Within ML-r²SCAN+rVV10 shifted to the HSE06 gap, NaRb3I4 (Cmmm) is found to have a predicted optical absorption onset relative to Eg of 0.033 eV.

Within ML-r²SCAN shifted to the HSE06 gap, orthorhombic SrSO₄ (Ima2, no. 46) is found to have a predicted optical absorption onset relative to Eg of 1.061 eV.

Within ML-r²SCAN+rVV10 shifted to the HSE06 gap, monoclinic C₆H₁₂Cl₂CuN₄O₄ (P2₁/c, no. 14) is found to have a predicted optical absorption onset relative to Eg of 0.146 eV.

trigonal MnTaPaO₆ (P312, no. 149) was studied in ML-r²SCAN+U shifted to the HSE06 gap, where its predicted optical absorption onset relative to Eg equals 0.103 eV.

cubic Bi₄Sn₃O₁₂ (I-43d, no. 220) was studied in ML-r²SCAN shifted to the HSE06 gap with spin–orbit coupling, where its predicted optical absorption onset relative to Eg equals 0.047 eV.

Within ML-r²SCAN shifted to the HSE06 gap, Sr2Zr3O8 (C2/m) is found to have a predicted optical absorption onset relative to Eg of 0.253 eV.

monoclinic Ca₂MgSbAs (P2₁/m, no. 11) was studied in ML-r²SCAN+rVV10 shifted to the HSE06 gap, where its predicted optical absorption onset relative to Eg equals 0.636 eV.

LiLa2FeCl10 (I-42d) was studied in ML-r²SCAN+rVV10 shifted to the HSE06 gap, where its predicted optical absorption onset relative to Eg equals 0.076 eV.

Within ML-r²SCAN shifted to the HSE06 gap with spin–orbit coupling, rhombohedral HoI₃ (R-3, no. 148) (remark: 4f levels left out) is found to have a predicted optical absorption onset relative to Eg of 0.382 eV.

Ba4HfAs4 (P42/nmc) was studied in ML-r²SCAN+rVV10 shifted to the HSE06 gap, where its predicted optical absorption onset relative to Eg equals 0.156 eV.

monoclinic PrBe₉InTc₂Po₃Te₆ (Cc, no. 9) was studied in ML-r²SCAN+rVV10 shifted to the HSE06 gap (remark: 4f levels left out), where its predicted optical absorption onset relative to Eg equals 0.378 eV.

Within ML-r²SCAN shifted to the HSE06 gap, Sr2Mg2P2O (I4/mmm) is found to have a predicted optical absorption onset relative to Eg of 0.100 eV.